Neural-network predictions (not calculations):

Formula; Symmetry; Method; Average volume per atom [Å³ per atom]
orthorhombic AgPtRhMn; Pmmm, no. 47; ML-r2SCAN meta-GGA; 15